Machine-learning estimates, not calculations

HfO2 (Pca21), P migration by the vacancy mechanism, polar orthorhombic, on O's site, paired with a vacancy of O, charge -1 / surrogate r²SCAN / migration barrier 2.89 eV
4H-SiC, diffusion of interstitial Mn, 1- charge state / ML-estimated r²SCAN / migration barrier 2.27 eV
tetragonal ZrO2, V_Zr-mediated Zn_Zr diffusion, 6- charge state / surrogate HSE06 / migration barrier 2.43 eV